Estimated by a model fitted to DFT

| Formula | Symmetry | System | Theory | Remark | Result |
|---|---|---|---|---|---|
| sinoite (Si2N2O) | - | I occupying one O site paired with In on the Si sublattice at nearest-neighbour distance | surrogate HSE06 | - | fixed-charge binding energy for I_O(+1) + In_Si(-1) → I_O–In_Si(0) 1.28 eV |
| sapphire (Al2O3) | - | C on O's site next to interstitial F | ML-estimated HSE06 | shallow levels aren't counted | +3/+2 transition level relative to the CBM (downward) 5.73 eV |
| wurtzite AlN | - | vacancy of N next to a vacancy of N | ML-estimated HSE06 | - | binding energy (positive if they attract) (v_N(-1) + v_N(-1) → v_N–v_N(-2)) 0.97 eV |
| diamond | - | O on C's site next to interstitial Cr | ML-estimated HSE06 | shallow levels aren't counted | thermodynamic charge transition level (+1/0) from the valence band 2.48 eV |
| alpha-quartz SiO2 | P3221 | nearest-neighbour configuration of Sr at a site normally held by Si and the B_Si substitutional defect | ML-HSE06 | shallow levels aren't counted | thermodynamic -2/-3 level above the valence band 5.01 eV |
| zinc-blende GaP | - | interstitial Cr next to interstitial Mn | surrogate HSE06 | shallow levels aren't counted | transition level above valence band (+3/+2) 0.08 eV |
| wurtzite BeO | - | 1NN complex of the F interstitial with the Cl-on-O substitution | ML-predicted HSE06 | - | binding energy (positive if they attract) (Cl_O(+1) + F_i(0) → Cl_O–F_i(+1)) 1.05 eV |
| InP | F-43m | interstitial N atom in charge state -1, zinc-blende | estimated r2SCAN | - | rate-limiting migration barrier 1.43 eV |
| GaSb | F-43m | vacancy-mediated Ta diffusion, zinc-blende, on Ga's site, paired with a vacancy of Ga, charge -1 | surrogate r2SCAN | - | activation energy for migration 2 eV |
| tetragonal SrTiO3 | - | complex formed by an Al-for-Sr substitution and a vanadium interstitial | estimated HSE06 | - | pairing energy for (Al(Sr)-vanadium(i))⁺ formed from Al(Sr)⁺ + vanadium(i)⁰ (positive means attraction) 0.65 eV |
| diamond cubic Si | Fd-3m | complex of Sb substituting for Si and a Co_i interstitial | estimated HSE06 | shallow levels aren't counted | +2/+1 level, VBM-referenced 0.74 eV |
| zinc-blende BAs | - | Ca at a B site next to Mo in place of one B atom | estimated HSE06 | - | complex binding energy with E_F at mid-gap 0.64 eV |